Estimates, from a fitted model

Columns: ML-estimated refractive index; ML-estimated elastic modulus E [GPa]; ML-estimated thermal conductivity λ [W/(m K)]; ML-estimated enthalpy of formation [eV/atom]; ML-estimated melting temperature T_m [kelvins]
CsC6O2N2H5S | 1.72 17 1.42 -0.32 540
Ta3S2AsO11 | 2.00 100 2.14 -2.22 1283
Ca3ZnGa8O16 | 1.80 110 3.86 -2.48 1744
Mg0.09Zn0.91O | 1.93 120 14.6 -1.91 1985
CuAlSiO4(OH) | 1.73 160 4.47 -2.41 1457
YSi2HO6 | 1.66 130 3.26 -3.10 1438
K2Ni2(SeO4)3 | 1.68 60 2.71 -1.22 1104
Mg0.98Cr2Cd0.02O4 [Fd-3m, cubic] | 2.06 200 9.7 -2.63 2595
Sr0.085Ni0.1194Cd0.2786Pb0.516F2 | 1.69 64 0.78 -2.49 1058
Dy6Ti2Se8O5 | 2.84 90 1.34 -2.61 1721
Cs3FeF5 | 1.49 29 0.89 -2.81 902
Mg(NH3)2Br2 | 1.67 31 1.86 -0.80 614
Pt0.552Cd0.2457Zn0.0273Sr0.175F2 | 1.65 53 1.39 -2.08 990
GeBi3AlTe7 | 5.61 47 0.61 -0.28 848
CdCsI3 | 1.98 17 0.335 -1.18 709
Cs2Pb2O7F2 | 1.76 39 0.93 -1.29 830
Cd0.1Mn0.9Te | 3.26 46 1.61 -0.53 1295
LiAg2P3Na2O10 | 1.62 60 1.07 -2.17 986
Ba2YCd2TlO7 | 2.12 120 1.49 -2.26 1679
SrSiN2O8 | 1.63 80 2.18 -1.41 842
Ca3Al2Ce3O12 | 2.04 190 4.16 -3.57 2012
Sr3MgTa2Te9 | 3.28 41 0.54 -1.03 1287
CaO3Se [P21/m, monoclinic] | 1.80 80 2.23 -2.12 1223
KSrF3 | 1.38 57 3.16 -3.69 1372
SrTi(SnO3)3 | 2.06 190 2.54 -2.45 1790
CdBr0.75Cl1.25 | 1.89 28 1.37 -1.26 831
SnH4NF3 | 1.62 27 1.25 -1.31 488
Ta8TiO22 | 2.24 180 2.70 -3.07 1870
Cs2Co2Se3O12 | 1.68 46 1.78 -1.25 1010
NaNSi2Sr4O7 | 1.76 120 1.21 -2.95 1879
K12Sr3Fe2O12 | 1.77 48 1.59 -1.84 1187
P2K4O3 | 1.74 32 1.33 -1.63 928